{"compound": "glassy silicon hafnium oxide (Hf/(Si+Hf) = 0.26)", "method": "ML-r²SCAN+rVV10", "remark": "a learned potential made the glass", "formation energy per atom [eV/atom]": -3.12}
{"compound": "glassy TaGaAlOx (Ta:Ga:Al = 67:26:7)", "method": "ML-r²SCAN+rVV10", "remark": "a learned potential made the glass", "formation energy per atom [eV/atom]": -2.81}
{"compound": "a-Ti–Fe–As (37 at.% Ti, 32 at.% Fe and 31 at.% As)", "method": "ML-r²SCAN+rVV10", "remark": "a learned potential made the glass", "formation energy per atom [eV/atom]": -0.49}
{"compound": "glassy gallium tin indium oxide (Ga0.48Sn0.44In0.08O1.72)", "method": "ML-r²SCAN+rVV10", "remark": "a learned potential made the glass", "formation energy per atom [eV/atom]": -1.86}
{"compound": "amorphous N59B26Si15 at 2.473 g/cm³", "method": "ML-r²SCAN+rVV10", "remark": "a learned potential made the glass", "formation energy per atom [eV/atom]": -1.01}
{"compound": "glassy InSiAlZnOx (In:Si:Al:Zn = 48:41:8:3)", "method": "ML-r²SCAN+rVV10", "remark": "a learned potential made the glass", "formation energy per atom [eV/atom]": -2.40}
{"compound": "glassy TiGeZnOx (Ti:Ge:Zn = 62:29:9)", "method": "ML-r²SCAN+rVV10", "remark": "a learned potential made the glass", "formation energy per atom [eV/atom]": -2.71}
{"compound": "glassy Ge–Te–S (7 at.% Ge, 47 at.% Te and 46 at.% S)", "method": "ML-r²SCAN+rVV10", "remark": "a learned potential made the glass", "formation energy per atom [eV/atom]": 0.05}
{"compound": "glassy HfAlLaSiOx (Hf:Al:La:Si = 45:30:20:5)", "method": "ML-r²SCAN+rVV10", "remark": "a learned potential made the glass", "formation energy per atom [eV/atom]": -3.58}
{"compound": "glassy tin titanium oxide (Ti/(Sn+Ti) = 0.32)", "method": "ML-r²SCAN+rVV10", "remark": "a learned potential made the glass", "formation energy per atom [eV/atom]": -2.24}
{"compound": "glassy Co–H (76 at.% Co and 24 at.% H, 2.306 g/cc)", "method": "ML-r²SCAN+rVV10", "remark": "a learned potential made the glass", "formation energy per atom [eV/atom]": 0.26}
{"compound": "amorphous Ge25As22Sb5Te48", "method": "ML-r²SCAN+rVV10", "remark": "a learned potential made the glass", "formation energy per atom [eV/atom]": 0.07}
{"compound": "glassy HfBaTaOx (Hf:Ba:Ta = 52:25:23)", "method": "ML-r²SCAN+rVV10", "remark": "a learned potential made the glass", "formation energy per atom [eV/atom]": -3.51}
{"compound": "a-Hf–Co–Sc (62 at.% Hf, 30 at.% Co and 8 at.% Sc)", "method": "ML-DFT (r2SCAN)", "remark": "a learned potential made the glass", "formation energy per atom [eV/atom]": -0.09}
{"compound": "glassy Lu–H (61 at.% Lu and 39 at.% H, 1.790 g/cc)", "method": "ML-r²SCAN+rVV10", "remark": "a learned potential made the glass", "formation energy per atom [eV/atom]": -0.57}
{"compound": "glassy TaHfOx (Ta:Hf = 88:12)", "method": "ML-r²SCAN+rVV10", "remark": "a learned potential made the glass", "formation energy per atom [eV/atom]": -3.10}